Estimates for ideal, clean interfaces

ML-predicted r²SCAN+rVV10 gives a film of tetragonal tungsten disilicide (001) on cubic gallium phosphide (110) (remark: this method failed a lab check: work of separation) an interface separation energy of 1.8 J m-2.

ML-predicted r²SCAN+rVV10 predicts that the strontium (111)–α-MoB-type molybdenum monoboride (112) interface (remark: this method has passed no lab check, and failed one on pairs that react) has a work of interfacial separation per unit area of 2.2 J m-2.